Machine-learning estimates, not calculations

crystal  space group  case  method  result
tetragonal SrTiO3  -  Mo atom occupying a Ti site next to a Sc_Sr substitution  estimated HSE06  pair binding energy for a Fermi level at the conduction band's bottom -0.07 eV
monoclinic HfO2  P21/c  Mn on Hf's site next to interstitial vanadium (V, which isn't a vacancy)  ML-estimated HSE06  association energy (Mn_Hf⁻ + vanadiumᵢ³⁺ -> (Mn_Hf-vanadiumᵢ)²⁺, > 0 is attractive) 1.66 eV
anatase (TiO2)  -  Br substituting for O directly beside one Cr atom in an interstitial position  ML-predicted HSE06  binding energy (positive if they attract) (Br_O(+1) + Cr_i(0) → Br_O–Cr_i(+1)) 0.09 eV
4H-SiC  P63mc  interstitial Co atom as a nearest neighbour of the Cl_i defect  ML-predicted HSE06  fixed-charge binding energy (q = +2) 0.13 eV
wurtzite ZnO  -  Li on the Zn site paired with a Ta atom occupying a Zn site  ML-predicted HSE06  binding energy with the Fermi level at the conduction band's bottom 0.74 eV
SiGe, ordered as zinc blende (the real alloy is random)  -  Cd atom occupying a Ge site paired with a Be atom at an interstitial site  surrogate HSE06  binding energy (positive if they attract) (between neutral defects) 1.97 eV
zinc-blende InP  F-43m  potassium atom at an interstitial site beside boron replacing an indium atom  ML-estimated HSE06  energy lowering upon pairing, B_In(0) + K_i(+1) → B_In–K_i(+1) 0.07 eV
zinc-blende GaAs  F-43m  1NN complex of a vacancy left by a missing As atom with Se on the As sublattice  estimated HSE06  defect-pair binding energy for Se_As(+1) + v_As(-1) → Se_As–v_As(0) 0.55 eV
bulk 2H-MoS2  -  F_i defect directly beside W on the Mo sublattice  ML-estimated HSE06  binding energy (attraction positive) for W_Mo(0) + F_i(-1) → W_Mo–F_i(-1) -0.1 eV
bixbyite In2O3  -  S in place of one O atom beside Al in place of one In atom  surrogate HSE06  energy released by the reaction Al_In(0) + S_O(+6) → Al_In–S_O(+6) 1.15 eV
rutile GeO2  P42/mnm  Sn on Ge's site next to a vacancy of O  ML-predicted HSE06  binding energy (positive if they attract) (between neutral defects) 0.87 eV
diamond-cubic Ge  -  Bi_Ge-V_Ge pair  ML-HSE06  neutral-state association energy 1.91 eV
wurtzite GaN  -  substitutional Al on the Ga sublattice paired with substitutional Ti on the Ga sublattice  surrogate HSE06  binding energy associated with Al_Ga(0) + Ti_Ga(0) → Al_Ga–Ti_Ga(0) 0.01 eV
sphalerite (ZnS)  -  C_S substitutional defect immediately neighbouring the Lu_Zn substitutional defect  estimated HSE06  fixed-charge binding energy (q = +1) 0.5 eV
wurtzite AlN  -  empty N lattice site and Sr substituting for Al side by side  ML-estimated HSE06  fixed-charge binding energy (q = -1) 1.77 eV
α-quartz SiO2  -  complex of a single P atom replacing Si and Br occupying one O site at nearest-neighbour separation  ML-HSE06  energy gain upon Br_O(-1) + P_Si(-1) → Br_O–P_Si(-2) 0.76 eV
α-Al2O3  -  complex of substitutional Sn on the Al sublattice and a missing Al atom  ML-estimated HSE06  neutral binding energy 5.61 eV
monoclinic ZrO2  -  Ba occupying one Zr site adjacent to the Cl_O substitutional defect  ML-predicted HSE06  association energy for Ba_Zr(-2) + Cl_O(0) → Ba_Zr–Cl_O(-2) 0.89 eV
cubic diamond (C)  -  complex of Au on the C sublattice and the O_C substitutional defect at nearest-neighbour separation  ML-HSE06  fixed-charge binding energy (q = -3) 3.79 eV
C-type Y2O3  -  single Sc atom replacing Y adjacent to a single Fe atom replacing Y  ML-predicted HSE06  binding energy of the pair in charge state +3 -0.18 eV
Hf0.5Zr0.5O2 in hafnia's polar orthorhombic form, with Hf and Zr in alternate (001) planes  -  nearest-neighbor pair of an O atom at an interstitial site and La at a Zr site  surrogate HSE06  reaction energy gain for La_Zr(-1) + O_i(+2) → La_Zr–O_i(+1) 0.95 eV
β-Si3N4  -  complex of Re at a site normally held by Si and one Li atom in an interstitial position at nearest-neighbour separation  ML-HSE06  stabilization energy of the pair in Re_Si(-2) + Li_i(+1) → Re_Si–Li_i(-1) 2.22 eV
bulk 2H-WSe2  -  interstitial Cu immediately neighbouring an empty W lattice site  ML-HSE06  binding energy (positive if they attract) (between neutral defects) 1.81 eV
In0.5Ga0.5As, with In and Ga in alternate (001) planes (the real alloy is mostly random)  -  complex of Mo occupying one Ga site and interstitial Mn at nearest-neighbour separation  estimated HSE06  binding energy associated with Mo_Ga(0) + Mn_i(+1) → Mo_Ga–Mn_i(+1) 0.45 eV